Estimates, from a fitted model

For each compound: ML-estimated bulk modulus [GPa]; ML-estimated characteristic Debye temperature [K]; ML-estimated volume per atom [Å³]
RuTe₃, 78 251 25
Ag0.44Cu0.56, 121 268 14.2
RbYb₂Fe₂BrO₉, 84 334 14.4
Fe4Ru2O9, 211 517 10.3
Ti₂.₈₅Sc₀.₁₅Ge, 120 421 16.7
Mg₀.₅₅Ni₀.₄₅O, 168 730 9.3
CeCr₄Sb₁₂, 75 251 23
NiH₂SeO₅, 54 403 10.3
Cr₂CuSiS₆, 72 360 17.8
ScGaO₃, 197 614 11.0
Mn₂.₈₅Cu₀.₁₅Al₁.₁C₁.₈, 144 569 10.9
O₀.₈₅Mn₀.₁₅, 14.5 234 14.4
oxygen monofluoride (P6₃mc, #186), 4.23 155 15.1
LaGaSe₃, 57 232 26
Ge₃Si₂Au, 90 299 19.4
Pt₀.₄₅Rh₀.₅₅, 272 359 14.4